Compound, Space group, Case, Theory, Result
Mg2Cd3Se5, I-4m2, -, ML-r2SCAN, effective hole mass 1.00 m_e
NbOBr2Cl, P-421m, -, ML-r2SCAN, effective hole mass 3.10 m_e
S2Se, R3m, -, ML-r2SCAN+rVV10, effective hole mass 1.07 m_e
AgGaUCl6, P-31c, -, ML-r2SCAN+U, effective hole mass 2.15 m_e
P18H12Cl4, Cmc21, -, ML-r2SCAN+rVV10, effective hole mass 2.86 m_e
thallium hexafluorogermanate, Immm, -, ML-r2SCAN, effective hole mass 2.08 m_e
C13H15ClN2O, P21, -, ML-r2SCAN+rVV10, effective hole mass 9.5 m_e
RbCaCeBr6, P-31c, -, ML-r2SCAN+U+rVV10, effective hole mass 40 m_e
BaAu2GeSe3S, P1, -, ML-r2SCAN+rVV10, effective hole mass 0.45 m_e
Si17H30C13N3O6, P-1, -, ML-r2SCAN+rVV10, effective hole mass 7.1 m_e
ZnBe15O16, P-4m2, -, ML-r2SCAN, effective hole mass 1.89 m_e
CsInTe2, C2/c, carriers: holes, "ML-HSE06 with spin-orbit coupling where it matters, averaged at 300 K, over all directions", HSE06 mean hole effective mass mh* 1.05 m_e